Estimates for ideal, clean interfaces

Task: estimate the ML-r2SCAN+rVV10 result for a film of CsCl-type HoHg(110) on monoclinic Pd5B2(100).
Answer: work of separation 3.3 J/m²

Q: What does ML-r2SCAN+rVV10 give for Pm-3m VIr3(110) on Pnma Ca2GeO4(010) (remark: this method failed a lab check: work of separation)?
A: The work of separation is 1.7 J/m².

Task: estimate the ML-r2SCAN+rVV10 result for a film of bcc Li(110) on orthorhombic CaNb2O4(010) (remark: this method failed a lab check: work of separation).
Answer: work of separation 0.8 J/m²

Q: What does ML-r2SCAN+rVV10 give for a film of cubic AuZn(111) on tetragonal CuAlS2(110) (remark: this method failed a lab check: work of separation)?
A: The work of separation is 1.1 J/m².

Task: estimate the ML-r2SCAN+rVV10 result for a film of rhombohedral RbDyO2(10-11) on orthorhombic ZrGeTe4(010).
Answer: work of separation 0.5 J/m²

Q: What does ML-r2SCAN+rVV10 give for a film of orthorhombic K2PtS2(011) on rhombohedral CaCN2(11-20)?
A: The work of separation is 0.8 J/m².

Task: estimate the ML-r2SCAN+rVV10 result for a film of tetragonal Ni3P(101) on monoclinic TaAs2(10-1).
Answer: work of separation 2.3 J/m²

Q: What does ML-r2SCAN+rVV10 give for a film of rhombohedral B13C2(01-15) on cubic NaBr(100) (remark: this method failed a lab check: work of separation)?
A: The work of separation is 0.4 J/m².

Q: What does ML-r2SCAN+rVV10 give for a film of hexagonal NbSe2(0001) on rhombohedral RbHoS2(10-14) (remark: this method failed a lab check: work of separation)?
A: The work of separation is 0.4 J/m².

Task: estimate the ML-r2SCAN+rVV10 result for I4/mcm W2B(001) on P4/nmm PrOBr(001) (remark: this method failed a lab check: work of separation).
Answer: work of separation 0.8 J/m²

Task: estimate the ML-r2SCAN+rVV10 result for a film of rhombohedral MgPdF6(0001) on SiO2(101) (P41212).
Answer: work of separation 1.5 J/m²

Task: estimate the ML-r2SCAN+rVV10 result for a film of cubic TmMg(110) on ferroelectric orthorhombic ZrO2(210) (remark: this method failed a lab check: work of separation).
Answer: work of separation 2 J/m²

Q: What does ML-r2SCAN+rVV10 give for Pm-3m YbHg(110) on Pm-3m ThRh3(111)?
A: The work of separation is 2.8 J/m².

Q: What does ML-r2SCAN+rVV10 give for a film of cubic FeNi3(111) on rhombohedral B(10-11) (remark: this method failed a lab check: work of separation)?
A: The work of separation is 4.4 J/m².

Q: What does ML-r2SCAN+rVV10 give for Ce(111) on a TiO2-terminated SrTiO3(001) substrate (remark: this method failed a lab check: a work of adhesion's change between two substrates)?
A: The work of separation is 2.4 J/m².

Q: What does ML-r2SCAN+rVV10 give for a film of cubic ScPd3(100) on hexagonal SrP(10-10) (remark: this method failed a lab check: work of separation)?
A: The work of separation is 2.2 J/m².

Task: estimate the ML-r2SCAN+rVV10 result for a film of cubic Nb3Ge(110) on SiO2(001) (I-42d) (remark: this method failed a lab check: work of separation).
Answer: work of separation 2.7 J/m²

Task: estimate the ML-r2SCAN+rVV10 result for a film of hexagonal Ti2AlC(0001) on TaN(10-11) (P-62m).
Answer: work of separation 4.3 J/m²

Task: estimate the ML-r2SCAN+rVV10 result for a film of cubic ScSb(100) on olivine-type BeAl2O4(010) (remark: this method failed a lab check: work of separation).
Answer: work of separation 0.9 J/m²

Q: What does ML-r2SCAN+rVV10 give for a film of tetragonal KAgO(110) on monoclinic Lu2WO6(001)?
A: The work of separation is 1.1 J/m².

Task: estimate the ML-r2SCAN+rVV10 result for Cmcm ScGe2(021) on Im-3m Na(110).
Answer: work of separation 1.3 J/m²

Q: What does ML-r2SCAN+rVV10 give for Ru(0001) on a V2C(110) substrate (remark: this method has passed no lab check, and failed one on pairs that react)?
A: The work of separation is 5.2 J/m².

Q: What does ML-r2SCAN+rVV10 give for a film of tetragonal WSi2(001) on rhombohedral As(0001)?
A: The work of separation is 1.1 J/m².

Q: What does ML-r2SCAN+rVV10 give for a film of tetragonal W5Si3(110) on cubic NaCl(110) (remark: this method failed a lab check: work of separation)?
A: The work of separation is 0.7 J/m².

Task: estimate the ML-r2SCAN+rVV10 result for a film of cubic ScN(100) on orthorhombic BaAu2P4(001).
Answer: work of separation 1 J/m²

Task: estimate the ML-r2SCAN+rVV10 result for a film of hexagonal LaGa2(10-11) on cubic LaPd3(111).
Answer: work of separation 2.1 J/m²

Task: estimate the ML-r2SCAN+rVV10 result for a film of hexagonal PdTe(10-10) on TiSi2(010) (Fddd).
Answer: work of separation 2.1 J/m²

Q: What does ML-r2SCAN+rVV10 give for Pmmn Ag3Sn(100) on P63/mmc Hf3Al3C5(0001)?
A: The work of separation is 2.3 J/m².

Task: estimate the ML-r2SCAN+rVV10 result for a film of CsCl-type YbPd(110) on 4H-CdBr2(0001) [4H polytype] (remark: this method failed a lab check: work of separation).
Answer: work of separation 0.6 J/m²

Q: What does ML-r2SCAN+rVV10 give for Pnnm Zr2Se(110) on C2/m Hf2Te(100)?
A: The work of separation is 2.2 J/m².

Task: estimate the ML-r2SCAN+rVV10 result for a film of rhombohedral CdCl2(0001) on rhombohedral RbTmO2(10-14).
Answer: work of separation 0.3 J/m²

Task: estimate the ML-r2SCAN+rVV10 result for a film of fcc Pt(111) on tetragonal Rb2HgO2(001) (remark: this method failed a lab check: work of separation).
Answer: work of separation 0.5 J/m²